Surrogate-model predictions

diamond cubic Si [Fd-3m], F_i-Li_i complex
functional: ML-HSE06
binding energy when E_F lies at mid-gap: 0.42 eV

zincite (ZnO), nearest-neighbour pair of N at an interstitial site and N occupying one O site
functional: ML-HSE06
association energy for N_O(0) + N_i(+1) → N_O–N_i(+1): 1.76 eV

rutile TiO2, nearest-neighbor pair of a Sr_Ti substitution and Fe in place of one Ti atom
functional: ML-HSE06
binding energy in the neutral charge state: 0.52 eV

alpha-Al2O3, P_Al-Cu_i pair
functional: ML-predicted HSE06
binding energy of the complex formed via P_Al(-3) + Cu_i(-1) → P_Al–Cu_i(-4): 2.75 eV